ML-r2SCAN+rVV10 on a learned potential's paths gives tellurium interstitial migration in V₂Te₃ in #17 (path: the easiest) a diffusion barrier of 0.13 eV.
ML-r2SCAN+rVV10 with HSE06 band edges gives orthorhombic CaNb₂O₄(100) with a B2 VTc(110) overlayer (remark: this method failed a lab check) an electron Schottky barrier of 1.73 eV.
ML-r2SCAN+rVV10 with HSE06 band edges predicts that P4/nmm SnO(001) on R-3m KPrTe2(0001) (remark: 4f levels left out) has a valence band offset of SnO with respect to KPrTe₂ of -0.57 eV.
ML-r2SCAN+rVV10 predicts that a FrInPoCl₄(110) slab in #12 has a VBM depth below vacuum of 5.51 eV.
ML-r²SCAN gives a Nb₂Cu₂B(101) slab in #139 a vacuum work function of 3.98 eV.
ML-DD-RSH-CAM predicts that a vacancy on the fluorine sublattice (V_F) in YOF in #166 (remark: further charges may be stable) has a (0/-) level relative to the valence band maximum of 7.06 eV.
ML-r²SCAN gives the (11-20) surface of Sn8Ge4Os3Se9 in R-3m a surface formation energy of 0.68 J/m².
ML-r2SCAN with HSE06 band edges gives K on Ra's site in Ra4AgAuO6 in Cmcm (in the growth that favours it most) (remark: further charges may be stable) an energy of defect formation with the Fermi level at the gap centre of -0.46 eV.
ML-r2SCAN+U predicts that CaPo₂O₅ in #15 has an elastic shear modulus of 31.6 GPa.
an ML model of a dielectric-dependent hybrid + spin-orbit coupling predicts that β-Al0.5In0.5GaO3/β-Al1.5In0.25Ga0.25O3 on β-Al2O3(010) (remark: this method failed a lab check) has a conduction band offset of β-Al₁.₅In₀.₂₅Ga₀.₂₅O₃ with respect to β-Al₀.₅In₀.₅GaO₃ of 1.22 eV.
ML-r2SCAN+rVV10 gives Cs2SiTe2Se in P1 (remark: without LO-TO splitting) an ω_max(Γ) of 443 cm-1.
ML-r2SCAN+rVV10 gives an AuMo₇Se₁₆(001) slab in #8 a surface formation energy of 0.19 J/m².